crystal & symmetry & case & theory & remark & result \\
\hline
crystalline Tc3Pt on amorphous HfO2 with 4.5 O/nm² between them & - & - & ML-r²SCAN & a learned potential made the glass & unrelaxed work of separation 2.41 J/m² \\
LaGa$_{0.5}$Lu$_{0.5}$O$_{3}$/Ba$_{0.5}$Sr$_{0.5}$TiO$_{3}$ heterojunction on a (001) SrZr$_{0.5}$Hf$_{0.5}$O$_{3}$ substrate & - & - & an ML model of a dielectric-dependent hybrid with spin–orbit coupling & this method failed a lab check & electron barrier from the first layer into the second -3.21 eV \\
Ni$_{2}$P/CdTe (110) & - & - & ML-r²SCAN & - & interface energy 0.96 J/m² \\
a-(Ga$_{2}$O$_{3}$)$_{0.25}$(SiO$_{2}$)$_{0.5}$(ZnO)$_{0.175}$(HfO$_{2}$)$_{0.075}$ & - & - & ML-r²SCAN+rVV10 & a learned potential made the glass & formation energy -2.48 eV/atom \\
a-Zn$_{50}$Zr$_{20}$O$_{17}$H$_{13}$ (at.%, density 2.290 g/cm³) & - & - & ML-r²SCAN+rVV10 & a learned potential made the glass & Young's modulus 107 GPa \\
ReO$_{3}$/InAlAs$_{2}$ (001) & - & - & ML-r²SCAN with HSE06 band edges & this method failed a lab check & electron barrier 0.97 eV \\
AlAu$_{3}$Ti$_{2}$ & P2/m, monoclinic & - & ML-r²SCAN & - & shear modulus 48.2 GPa \\
double perovskite LuO$_{6}$SbSr$_{2}$ & P2$_{1}$/c, monoclinic & (110)-oriented surface, from the bulk band edges & ML-HSE & - & ionization energy 6.20 eV \\
a-SiO$_{2}$/a-HfO$_{2}$ interface with Ba–Tl oxide interlayer (cation ratio 50:50, total cation dose 10.9×10¹⁴ cm⁻²) & - & - & ML-r²SCAN & a learned potential made the glass; this method failed a lab check; the HfO2 is largely crystalline & threshold shift -1.284 V \\
Mg3NiGa3 & P-62m & neutral Ga vacancy, Ga-rich & ML-r²SCAN & - & defect formation energy 0.93 eV \\
C$_{26}$H$_{32}$Cl$_{2}$MnN$_{4}$O$_{2}$ & P-1, triclinic & - & ML-r²SCAN & without LO-TO splitting & top optical phonon 3281 cm-1 \\
crystalline MoNi–a-HfO$_{2}$ interface & - & - & ML-r²SCAN & a learned potential made the glass & unrelaxed work of separation 2.63 J/m² \\